Estimates, from a fitted model

# ML-estimated volume per atom [Å³]
CsH4F5BrNCl is 15.79
Mg(ZnN)2 is 10.94
RbV3Fe2O10 is 14.03
orthorhombic Ba2FeSn2O6F3 (Pbcn) is 14.48
monoclinic CaLa2MoO7 (P2_1/c) is 14.03
orthorhombic Rb2TaCuO4 (Fddd) is 19.50
ZnNi2PH7O9 is 8.41
Zn2TeMo0.9W0.1O7 is 14.17
Na6H5AsN2Cl2 is 16.80
CsAlSi is 31.5
Dy0.6Ho0.4ClO is 17.18
La3NdO9W is 14.66
Ce4.25Zr0.75F2I9 is 35.2
SrCaSbF is 26.2
Zr3Si2Rh5 is 15.50
CaHF is 13.22